Estimated by a model fitted to DFT

tetragonal Cu₂ZnGeTe₄(001)/cubic ZnSe₂(100); ML-estimated r2SCAN+rVV10; interfacial work of separation 0.6 J m⁻²
orthorhombic BaPd(010)/tetragonal LiOH(001); ML-estimated r2SCAN+rVV10 (remark: this method failed a lab check: work of separation); interfacial work of separation 0.61 J m⁻²
Bi(0001) coating on LaScO₃(100); ML-estimated r2SCAN+rVV10 (remark: this method failed a lab check: a work of adhesion's change between two substrates); interfacial work of separation 0.44 J m⁻²
Ag(111) coating on YAlO₃(010); ML-estimated r2SCAN+rVV10 (remark: this method failed a lab check: a work of adhesion's change between two substrates); interfacial work of separation 1.4 J m⁻²
cubic RhSi(100)/rhombohedral PdCoO₂(0001); ML-estimated r2SCAN+rVV10; interfacial work of separation 4.54 J m⁻²
tetragonal TiGa₃(112)/trigonal Ta₂C(10-10); ML-estimated r2SCAN+rVV10; interfacial work of separation 4.3 J m⁻²
tetragonal NbIr(110)/orthorhombic V₆Si₅(011); ML-estimated r2SCAN+rVV10; interfacial work of separation 4.6 J m⁻²
cubic CsH(110)/tetragonal ZnGeAs₂(110); ML-estimated r2SCAN+rVV10; interfacial work of separation 0.64 J m⁻²
cubic La₂Hf₂O₇(110)/cubic ScPtSb(110); ML-estimated r2SCAN+rVV10; interfacial work of separation 0.93 J m⁻²
tetragonal Hf₅Te₄(110)/rhombohedral NaTlO₂(10-14); ML-estimated r2SCAN+rVV10 (remark: this method failed a lab check: work of separation); interfacial work of separation 1.78 J m⁻²
tetragonal CaHCl(001)/orthorhombic La₃TaO₇(001); ML-estimated r2SCAN+rVV10; interfacial work of separation 0.4 J m⁻²
cubic Na(110)/hexagonal ScTe(10-11); ML-estimated r2SCAN+rVV10; interfacial work of separation 0.74 J m⁻²
hexagonal YbSi₂(11-21)/hexagonal Pd₂Si(11-21); ML-estimated r2SCAN+rVV10; interfacial work of separation 2.29 J m⁻²
Cu₃Au(111) coating on NbO(110); ML-estimated r2SCAN+rVV10 (remark: this method has passed no lab check, and failed one on pairs that react); interfacial work of separation 2.99 J m⁻²
hexagonal Ti(10-11)/orthorhombic Ag₂SeO₄(001); ML-estimated r2SCAN+rVV10 (remark: this method failed a lab check: work of separation); interfacial work of separation 6.93 J m⁻²
orthorhombic PdSi(111)/orthorhombic Pd₂B(010); ML-estimated r2SCAN+rVV10; interfacial work of separation 2.56 J m⁻²
P-43m Cu3TaS4(110) on Ia-3 Y2O3(110); ML-estimated r2SCAN+rVV10; interfacial work of separation 1.04 J m⁻²
I4/mmm In(110) on R-3m Al4C3(0001); ML-estimated r2SCAN+rVV10 (remark: this method failed a lab check: work of separation); interfacial work of separation 0.61 J m⁻²
cubic RuSe₂(100)/tetragonal InGaP₂(112) [zincblende (110)]; ML-estimated r2SCAN+rVV10; interfacial work of separation 0.93 J m⁻²
Fm-3m RaF2(111) on F-43m SiGe(110); ML-estimated r2SCAN+rVV10; interfacial work of separation 1.15 J m⁻²
Ni(001) coating on NiSi₂(111); ML-estimated r2SCAN+rVV10 (remark: this method has passed no lab check, and failed one on pairs that react); interfacial work of separation 4.11 J m⁻²
Ta(110) on Al2SiO5(101) (andalusite structure); ML-estimated r2SCAN+rVV10 (remark: this method failed a lab check: a work of adhesion's change between two substrates); interfacial work of separation 1.57 J m⁻²
cubic GaSb(110)/orthorhombic InOF(101); ML-estimated r2SCAN+rVV10; interfacial work of separation 0.72 J m⁻²
orthorhombic IrGe(001)/tetragonal TaO₂(110); ML-estimated r2SCAN+rVV10; interfacial work of separation 1.32 J m⁻²